{"formula": "cubic NaF(100)/tetragonal BaO₂(001) heterointerface", "xc": "ML-r2SCAN+rVV10 with HSE06 band edges", "valence offset (film less substrate) [eV]": -3.28}
{"formula": "B2AsP", "sg": "P-4m2", "case": "interstitial Mg", "xc": "an ML model of the study of a defect (r2SCAN, against HSE06's band edges)", "remark": "further charges may be stable", "defect's formation energy in mid-gap, under the growth that favours it [eV]": 4.78}
{"formula": "Y5Ge3", "sg": "P63/mcm", "case": "Ge and Y on each other's sites, charge: 0", "xc": "ML-r2SCAN", "energy to exchange two nearby atoms [eV]": 5.59}
{"formula": "monoclinic Y₂GeO₅(101̄)/cubic Si(110) heterointerface", "xc": "ML-r2SCAN+rVV10 with HSE06 band edges", "valence offset (film less substrate) [eV]": -3.86}
{"formula": "a-Si₀.₆₁Al₀.₃₁Zr₀.₀₈O₁.₈₅", "xc": "ML-r2SCAN+rVV10", "remark": "a learned potential made the glass", "Young's modulus [GPa]": 80}
{"formula": "As₃F₂K₆NbO₁₂ (001) surface", "sg": "P1̄, triclinic", "case": "from the bulk band edges", "xc": "ML-HSE06", "ionization energy [eV]": 6.98}
{"formula": "junction between La₀.₅Bi₀.₅ScO₃ and KTa₀.₂₅Sb₀.₇₅O₃, strained to PrScO₃ (001)", "xc": "an ML model of a dielectric-dependent hybrid + SOC", "remark": "this method failed a lab check", "hole barrier from the first layer into the second [eV]": 1.27}
{"formula": "rhombohedral GeTe(112̄0)/hexagonal CaIn₂P₂(0001) heterointerface, lattice match 2", "xc": "ML-r2SCAN+rVV10 with HSE06 band edges", "valence offset (film less substrate) [eV]": -0.03}
{"formula": "AgMgPtS2", "sg": "Pmm2", "xc": "ML-r2SCAN+rVV10", "predicted band gap [eV]": 0.00}
{"formula": "As₁₀Cd₃Si₆", "sg": "P312, trigonal", "xc": "ML-r2SCAN", "mean lattice thermal conductivity with one isotope of each element at 300 K by the Boltzmann equation in r2SCAN [W/(m K)]": 4.0}
{"formula": "Pd₃B/InGaP₂(001) contact", "xc": "ML-r2SCAN", "interface energy [J/m²]": 0.26}
{"formula": "monolayer MoSe2 on Tl(0001)", "xc": "ML-r2SCAN+rVV10 with HSE06 band edges", "remark": "this method failed a lab check", "electron barrier [eV]": 0.36}
{"formula": "Ir₃NiSc₂Si₄", "sg": "P4̄m2, tetragonal", "xc": "ML-r2SCAN", "plasma frequency [eV]": 3.96}
{"formula": "(CO)F·3HF", "sg": "Cc, monoclinic", "xc": "ML-r2SCAN+rVV10", "shear modulus [GPa]": 7.2}
{"formula": "Ag₃F₆Mg", "sg": "Cmmm, orthorhombic", "xc": "ML-r2SCAN", "hole mass [m_e]": 9.4}
{"formula": "F₄Ge", "sg": "I4₁/a, tetragonal", "xc": "ML-r2SCAN", "predicted band gap [eV]": 5.83}
{"formula": "amorphous SiO₂/HfO₂ gate stack with 75% Ba–25% Ta oxide dipole layer", "xc": "ML-r2SCAN", "remark": "a learned potential made the glass; this method failed a lab check; the HfO2 is largely crystalline", "threshold shift [V]": -1.123}
{"formula": "cubic AlP(110) on a rhombohedral Al₂O₃(0001) substrate, lattice match 2", "xc": "ML-r2SCAN+rVV10", "remark": "this method failed a lab check", "work of separation [J/m²]": 1.06}
{"formula": "crystalline Pd₃Co/a-HfO₂ stack", "xc": "ML-r2SCAN", "remark": "a learned potential made the glass; this method failed a lab check", "effective work function [eV]": 4.96}
{"formula": "As₄Ba₃Ga₂", "sg": "C2/c, monoclinic", "xc": "ML-HSE06", "electronic permittivity": 9.1}
{"formula": "Li3Ni2Fe2O8", "sg": "P-1", "xc": "ML-HSE06", "predicted band gap [eV]": 1.53}
{"formula": "Ca5Ag3 on GaN(10-10)", "xc": "ML-r2SCAN", "interface energy [J/m²]": 0.29}
{"formula": "Be₁₈H₁₈S₄", "sg": "P2₁/c, monoclinic", "xc": "ML-r2SCAN+rVV10", "mean electron effective mass [m_e]": 1.22}
{"formula": "Zn2Nb2Mn", "sg": "I4/mmm", "xc": "ML-r2SCAN", "shear modulus [GPa]": 56}
{"formula": "Ag₂AsS₄Te", "sg": "P1, triclinic", "xc": "ML-HSE06", "predicted band gap [eV]": 0.44}
{"formula": "NaCoPO4", "sg": "P21/c", "case": "(011) surface", "xc": "ML-r2SCAN", "surface energy [J/m2]": 0.55}
{"formula": "cubic ZrO₂(110)/orthorhombic BaGeO₃(001) heterointerface", "xc": "ML-r2SCAN+rVV10 with HSE06 band edges", "valence offset (film less substrate) [eV]": 1.33}
{"formula": "KTlCdCl6", "sg": "P312", "xc": "ML-r2SCAN+rVV10", "mean electron effective mass [m_e]": 1.01}
{"formula": "ZrPt₃/AlN(101̄0) contact", "xc": "ML-r2SCAN with HSE06 band edges", "remark": "this method failed a lab check", "electron barrier [eV]": 2.98}
{"formula": "Mo₂B/Si(110) contact", "xc": "ML-r2SCAN", "interface energy [J/m²]": 1.16}
{"formula": "Au₄Ca₂Ga₃Mg", "sg": "P4̄m2, tetragonal", "xc": "ML-r2SCAN", "predicted band gap [eV]": 0.00}
{"formula": "LiInS2", "sg": "R-3m", "case": "In vacancy, in the growth that favours it most", "xc": "ML-r2SCAN with HSE06 band edges", "remark": "further charges may be stable", "formation energy with Fermi level in mid gap [eV]": 1.93}